Crystal  Space group  Theory  Hydrostatic bulk modulus [GPa]
BiBr3  R-3  ML-r²SCAN+rVV10  12
Sc3Pd4Sn4  P6/mmm  ML-DFT-r2SCAN  107
intermetallic Ca4AuPd3  Pmm2  ML-DFT-r2SCAN  52
K2Pt3SnSe6  P-3m1  ML-r²SCAN+rVV10  26
ordered Hf0.4Zr0.6Mg2F8  Pm  ML-DFT-r2SCAN  77
PdInSb (palladium indium antimonide)  F-43m  ML-DFT-r2SCAN  90
Cs2Sb3O5I7  C2/c  ML-r²SCAN+rVV10  15
Co3BeSi4 (cobalt beryllium silicide)  R3  ML-DFT-r2SCAN  213